Machine-learning estimates for possibly hypothetical materials (not simulated directly).

formula & space group & case & theory & remark & result \\
\hline
amorphous Y88Cu12 oxynitride with 48% N & - & - & ML-r²SCAN+rVV10 & a learned potential made the glass & formation energy -2.53 eV/atom \\
Ru(0001) coating on rutile-structured TiO2(110) & - & - & ML-r²SCAN+rVV10 & this method failed a lab check & reversible work per unit area to separate the interface into two free surfaces 1.53 J/m2 \\
rhombohedral Ca7Ta14Ga28TePd3 & R-3m & - & ML-r2SCAN & - & formation energy from the elements -0.42 eV/atom \\
Ni2Sn3 & P63/mmc & (20-21) surface & ML-r2SCAN & - & work function φ 4.43 eV \\
hexagonal SrFe2O4 & P6_3 & (10-10) slab, from the bulk band edges & ML-HSE06 & - & ionisation energy 6.83 eV \\
amorphous Sb24Ge17Se34Te25 & - & - & ML-r²SCAN+D3 & a learned potential made the glass & formation energy -0.08 eV/atom \\
hexagonal Mg2Ge3O8 & P6_3mc & - & ML-r2SCAN & - & bulk modulus B 165 GPa \\
cubic MgZrIrIn & F-43m & In-site Ga & ML-r²SCAN with HSE06 band edges & further charges may be stable & acceptor ionization energy (1−/0) 1.06 eV \\
orthorhombic SrCaCdS3 & Pnma & - & ML-r2SCAN & - & hole mass 1.39 m_e \\
YOF(0001) [R-3m] covered by HfZrO4(001) [P-1] [baddeleyite (001)] & - & - & ML-r²SCAN+rVV10 with HSE06 band edges & - & valence-band offset (HfZrO4 minus YOF) 0.04 eV \\
amorphous Hf0.54Zr0.46O0.819N0.787 & - & - & ML-r2SCAN & a learned potential made the glass & zero-frequency dielectric constant 27.3 \\
1L-SnSe in contact with VSe2 & - & - & ML-r²SCAN+rVV10 & - & unrelaxed separation energy per unit area 0.40 J/m2 \\
YPt2ZnAl & I-4m2 & - & ML-r2SCAN & - & free-carrier plasma frequency 5.80 eV \\
GaBN2 & Pna21 & interstitial Ga & ML-r²SCAN with HSE06 band edges & further charges may be stable & (0/1+) charge transition level above the VBM 4.15 eV \\
monoclinic Si2S3Cl2 & C2/m & (20-1) slab, from the bulk band edges & ML-r²SCAN+rVV10 & - & ionisation energy 6.87 eV \\
orthorhombic SrMgSiO4 & Pnma & (100) slab & ML-r2SCAN & - & surface energy γ 1.06 J/m2 \\
triclinic U2MnZnAs2O14 & P-1 & - & ML-r²SCAN+U & without LO-TO splitting & maximum zone-center phonon frequency (no LO-TO splitting) 934 cm^-1 \\
orthorhombic W2AlSi6 & C222 & - & ML-r2SCAN & - & modulus of rigidity 158 GPa \\
Ca3Ta2Te2Se6 & F-43m & - & ML-HSE06 & - & formation energy from the elements -1.25 eV/atom \\
monoclinic Na9CaZr24N36 & P2/m & - & ML-r2SCAN & - & modulus of rigidity 87 GPa \\
amorphous Ge33Ag10Nb57 & - & - & ML-r²SCAN+rVV10 & a learned potential made the glass & formation energy -0.15 eV/atom \\
tetragonal GaRuNbO6 & P4_2nm & (110) slab, from the bulk band edges & ML-r2SCAN & - & ionisation energy 6.35 eV \\
amorphous Ge14Te16Se70 & - & - & ML-r²SCAN+D3 & a learned potential made the glass & formation energy -0.02 eV/atom \\
H2MgAsO4 & Pmn21 & - & ML-r2SCAN & - & formation energy from the elements -1.63 eV/atom \\